Q: What does ML-r2SCAN+rVV10 give for the CrS2 bilayer (remark: this method failed a lab check)?
A: The work of adhesion is 0.387 J m-2.

Q: What does ML-RPBE give for the (101) surface of Ta16Fe2Ge3 (P-42m)?
A: The E_vac − EF is 3.97 eV.

Q: What does ML-r2SCAN give for a (21-31)-oriented Ru3AuSb2 surface (P6/mmm)?
A: The E_vac − EF is 4.68 eV.

Q: What does ML-r2SCAN+rVV10, from the Fermi surface give for GaV3CN (P-3m1)?
A: The average plasma frequency is 2.76 eV.